Estimates for ideal, clean interfaces

Calculations on I-43d Cu15Si4(100) on I4/m Ti4O5(001) with ML-predicted r2SCAN+rVV10 yield a work of separation per unit area of 1.98 J/m^2.